Surrogate-model predictions for materials that may not exist

We ran ML-r²SCAN on orthorhombic RuW$_2$B$_2$ (Pnnm) and found that its calculated density is 14.9 g/cm^3.